# Estimates from a network trained on simulations

According to ML-r²SCAN, from the Fermi surface, hexagonal BaMg$_{2}$Pd$_{3}$ (P6/mmm) has a mean plasma frequency of 4.80 eV.
According to ML-r2SCAN meta-GGA, HfAu4In (C2/m) has a plasma frequency of 4.34 eV.
At the ML-r2SCAN meta-GGA level, orthorhombic YCuAuIn (Pmmn) shows a plasma frequency of 4.51 eV.
At the ML-r2SCAN meta-GGA level, Y2Zr7VNi2Ir2 (C222) shows a plasma frequency of 2.17 eV.
At the ML-r²SCAN+rVV10 level, monoclinic Rb$_{3}$Np$_{2}$SnS$_{6}$ (C2/m) shows a plasma frequency of 0.69 eV.
According to ML-r2SCAN meta-GGA, orthorhombic CaPd$_{6}$SiP$_{3}$ (Immm) has a plasma frequency of 3.30 eV.
According to ML-r2SCAN meta-GGA, tetragonal RhCuAl$_{2}$ (P4/mmm) has a plasma frequency of 6.16 eV.
According to ML-r2SCAN meta-GGA, orthorhombic Sr$_{4}$Zn$_{7}$Pt$_{3}$Au$_{4}$ (Amm2) has a plasma frequency of 3.92 eV.
According to ML-r2SCAN meta-GGA, WGaGeSi (I4/mmm) has a plasma frequency of 4.39 eV.
According to ML-r2SCAN meta-GGA, orthorhombic YCo$_{3}$Ni$_{3}$As$_{4}$ (Immm) has a plasma frequency of 2.64 eV.
At the ML-r2SCAN meta-GGA level, orthorhombic Nb$_{6}$CoRu$_{5}$ (Imm2) shows a plasma frequency of 3.07 eV.
At the ML-r2SCAN meta-GGA level, Ni2Ag3In4 (C2/m) shows a plasma frequency of 5.69 eV.
At the ML-r2SCAN meta-GGA level, orthorhombic Ba$_{6}$Ca$_{5}$ (Immm) shows a plasma frequency of 1.26 eV.
At the ML-r2SCAN meta-GGA level, cubic PuNi$_{2}$ (Fd$\bar{3}$m) shows a plasma frequency of 2.31 eV.
According to ML-r2SCAN meta-GGA, orthorhombic Ag$_{2}$ZrSn (Cmc2$_{1}$) has a plasma frequency of 2.67 eV.
According to ML-r2SCAN meta-GGA, orthorhombic PdCu$_{6}$Ge$_{2}$ (Immm) has a plasma frequency of 5.61 eV.